Output of a DFT surrogate for materials that may not exist (not first-principles results):

In1 Nb5 Ru6 [Immm] / ML-r2SCAN / maximum plasma frequency: 3.8 eV
Cu2 Fe3 Si2 [Pbcm] / ML-r2SCAN / maximum plasma frequency: 2.5 eV
Zr5Pb3Se [P63/mcm] / ML-r2SCAN / maximum plasma frequency: 2.9 eV
Co9 Pb2 Sc1 Sn2 [P4/mmm] / ML-r2SCAN / maximum plasma frequency: 4.1 eV
Cu2 Sn2 Sr1 Zn2 [C2/m] / ML-r2SCAN / maximum plasma frequency: 5.5 eV
Al2 B6 C1 Co3 Ni20 [P-31m] / ML-r2SCAN / maximum plasma frequency: 2.6 eV
Ca1 Mg2 Zn6 [P6/mmm] / ML-r2SCAN / maximum plasma frequency: 7.0 eV
Cu1 Mg1 Nb1 [P-62m] / ML-r2SCAN / maximum plasma frequency: 3.8 eV
Ca1 Rh2 Zn3 [P6/mmm] / ML-r2SCAN / maximum plasma frequency: 4.1 eV
LaPd4Ge6 [R-3m] / ML-r2SCAN / maximum plasma frequency: 4.1 eV
Cu1 Pt1 Zn2 [Pmmm] / ML-r2SCAN / maximum plasma frequency: 8.6 eV
Au4 Ru2 Y1 [Cmmm] / ML-r2SCAN / maximum plasma frequency: 4.8 eV
Cu1 Ga1 Zr4 [I422] / ML-r2SCAN / maximum plasma frequency: 3.4 eV
Sr2InSn6 [Amm2] / ML-r2SCAN / maximum plasma frequency: 5.2 eV
Al3 Ca3 Mg18 Mn4 Pd2 [Amm2] / ML-r2SCAN / maximum plasma frequency: 3.2 eV
InCrSe2 [P63/mmc] / ML-r2SCAN+rVV10 / maximum plasma frequency: 2.8 eV
Al1 Pt6 Si1 Sr2 [Pmmn] / ML-r2SCAN / maximum plasma frequency: 3.9 eV
Ga1 Ru28 Sn4 W7 Y21 [P4mm] / ML-r2SCAN / maximum plasma frequency: 2.9 eV
Ca10 O3 Y4 [I4/mmm] / ML-r2SCAN+rVV10 / maximum plasma frequency: 2.4 eV
Co6 La3 Mn4 Y6 Zn9 [P4mm] / ML-r2SCAN / maximum plasma frequency: 2.3 eV
NbPdInAl [Pmmm] / ML-r2SCAN / maximum plasma frequency: 4.7 eV
Ga3 La2 Ni4 [Cmce] / ML-r2SCAN / maximum plasma frequency: 2.9 eV
Ga1 Mn1 Pd2 [I4/mmm] / ML-r2SCAN / maximum plasma frequency: 6.5 eV
Al1 Ca2 N1 [P6_3/mmc] / ML-r2SCAN / maximum plasma frequency: 4.3 eV
La4Cd2IrPt3 [P3m1] / ML-r2SCAN / maximum plasma frequency: 3.2 eV
Al9 Au2 Ba1 [I4_1/amd] / ML-r2SCAN / maximum plasma frequency: 4.9 eV
B1 Ni6 Sc2 [R-3m] / ML-r2SCAN / maximum plasma frequency: 3.1 eV
Co29 Cu9 La8 Sc3 [P-4m2] / ML-r2SCAN / maximum plasma frequency: 2.6 eV
Zr2Rh6P5 [I4/mmm] / ML-r2SCAN / maximum plasma frequency: 3.3 eV
Al1 B1 Mn1 [Pmma] / ML-r2SCAN / maximum plasma frequency: 3.4 eV
InGa2Ge3 [Cm] / ML-r2SCAN / maximum plasma frequency: 5.2 eV
Al1 In4 Sr2 Zn3 [P-4m2] / ML-r2SCAN / maximum plasma frequency: 5.6 eV